Approximate values: calculated results with some random noise added.

Approximate DFT (r2SCAN) ΔE_seg (In0.5Ga0.5P bulk → interface) for Al in place of Ga or In at the interface of In0.5Ga0.5P on GaAs(001) (1.56×10¹⁴ per cm²): 0.1 eV.
Approximate hybrid DFT (HSE06) charge-state transition level (2+/+) referenced to the VBM for the Y_Ge–Hf_Ge complex in alpha-quartz germanium dioxide (remark: the host may rearrange around Hf_Ge–Y_Ge(+1); a lower state of Hf_Ge–Y_Ge(+1) may be missing; the host may rearrange around Hf_Ge–Y_Ge(+2)): about 0.4 eV.
If approximate r2SCAN (VASP, relaxed) is used for substitutional Ga on Si site 1 of plane 4, with 4 Si nearest neighbors, in sample 11 of an amorphous Ti0.50Si0.50 contact to Si, the resulting E_seg relative to the bulk is -0.80 eV.
At the approximate r2SCAN+rVV10 level, the interface separation energy for the GST124 (0001) [R-3m]/germanium selenide (001) [Pnma] interface is about 0.24 J m-2.
[approximate hybrid DFT (HSE06)] The energy to move the impurity from the Si0.25Ge0.75 interior to the germanium interior for tin replacing germanium or silicon at the interface between the Ge layer and the Si0.25Ge0.75(001) substrate (1.59×10¹⁴ cm⁻²) (remark: the alloy is an ordered stand-in) is 0.05 eV.
